Estimates for ideal, clean interfaces

When Au(100) on Ni₂Si(101) is calculated with ML-estimated r2SCAN+rVV10, the work of separation is 2.87 J m⁻². When Au(100) on Cs(110) is calculated with ML-estimated r2SCAN+rVV10, the work of separation is 1.19 J m⁻². We ran ML-estimated r2SCAN+rVV10 on Cu(100) on Cu₂ZnSnS₄(100) (remark: this method failed a lab check: work of separation) and found that its work of separation is 1.62 J m⁻². When Ni₃Ge(100) on HfSe₃(101) is calculated with ML-estimated r2SCAN+rVV10 (remark: this method failed a lab check: work of separation), the work of separation is 2.64 J m⁻². We ran ML-estimated r2SCAN+rVV10 on ScGe(010) on Ni₃Sn₄(100) and found that its work of separation is 2.53 J m⁻². We ran ML-estimated r2SCAN+rVV10 on TiPtGe(110) on Tb₂O₂Te(103) and found that its work of separation is 1.65 J m⁻². We ran ML-estimated r2SCAN+rVV10 on InAs(110) on BaBiO₃(111) and found that its work of separation is 1.39 J m⁻². We ran ML-estimated r2SCAN+rVV10 on Al₃Sc(111) on top of LaScO₃(001) (remark: this method failed a lab check: a work of adhesion's change between two substrates) and found that its work of separation is 1.37 J m⁻². When GaAs(110) on trigonal La₂O₃(01-11) is calculated with ML-estimated r2SCAN+rVV10, the work of separation is 0.63 J m⁻². We ran ML-estimated r2SCAN+rVV10 on Fd-3m LaPt2(100) on I41/amd YSi2(101) and found that its work of separation is 2.51 J m⁻². When Pm-3m LaPd3(100) on F-43m TiPtGe(100) is calculated with ML-estimated r2SCAN+rVV10 (remark: this method failed a lab check: work of separation), the work of separation is 3.07 J m⁻². We ran ML-estimated r2SCAN+rVV10 on Mo₃Al₂C(110) on Rb₂ZnCl₄(001) (remark: this method failed a lab check: work of separation) and found that its work of separation is 0.71 J m⁻². When Li(110) on HfO2(001) (baddeleyite structure) is calculated with ML-estimated r2SCAN+rVV10 (remark: this method failed a lab check: a work of adhesion's change between two substrates), the work of separation is 1.51 J m⁻². When Zr₃Al₃C₅(0001) on YGe₃(010) is calculated with ML-estimated r2SCAN+rVV10, the work of separation is 2.76 J m⁻². When P-43m Cu3NbS4(100) on F-43m ZnS(100) is calculated with ML-estimated r2SCAN+rVV10, the work of separation is 0.94 J m⁻². When orthorhombic CaSnO₃(010) on InGaP₂(112) [zincblende (110)] is calculated with ML-estimated r2SCAN+rVV10, the work of separation is 1.03 J m⁻². When FePt(001) on YB₂(11-20) is calculated with ML-estimated r2SCAN+rVV10, the work of separation is 3.58 J m⁻². We ran ML-estimated r2SCAN+rVV10 on SrPd₅(10-10) on SnSe(010) [Cmcm] (remark: this method failed a lab check: work of separation) and found that its work of separation is 1.82 J m⁻². We ran ML-estimated r2SCAN+rVV10 on VP(10-10) on Pt₂Ge(10-10) and found that its work of separation is 2.66 J m⁻². We ran ML-estimated r2SCAN+rVV10 on Na(110) on top of VC(110) (remark: this method has passed no lab check, and failed one on pairs that react) and found that its work of separation is 1.82 J m⁻². When Fd-3m YRh2(100) on P-62m TaN(10-11) is calculated with ML-estimated r2SCAN+rVV10, the work of separation is 3.33 J m⁻². We ran ML-estimated r2SCAN+rVV10 on Ta(110) on ZnF₂(100) (remark: this method failed a lab check: work of separation) and found that its work of separation is 2.68 J m⁻². We ran ML-estimated r2SCAN+rVV10 on Fm-3m Ag(100) on P4/mbm V3B2(201) and found that its work of separation is 2.79 J m⁻². We ran ML-estimated r2SCAN+rVV10 on Pm-3m MgAg(100) on P63mc AlN(11-20) (remark: this method failed a lab check: work of separation) and found that its work of separation is 1.67 J m⁻².